Calculated results with some random noise added

monoclinic HfO2, Nb-S pair (NbHf–SO) by approximate DFT-HSE06 (remark: a level of Nb_Hf–S_O may be missing) => transition level above valence band (+5/+3) 1.15 eV